Surrogate-model predictions

hexagonal BN, Cuᵢ-B_{N} complex / ML-predicted HSE06 (remark: shallow levels aren't counted) / transition level above valence band (+1/0): 1.98 eV
alpha-quartz SiO₂, Zn_{Si}-C_{Si} complex / surrogate HSE06 (remark: shallow levels aren't counted) / transition level below conduction band (+1/0): 6.97 eV
rutile GeO2 (space group P42/mnm), C on O's site next to F on O's site / surrogate HSE06 / binding energy (positive if they attract) (Fermi level at the conduction band's bottom): 1.41 eV
anatase TiO₂, Feᵢ-Feᵢ complex / ML-estimated HSE06 (remark: shallow levels aren't counted) / transition level above valence band (+5/+4): 1.32 eV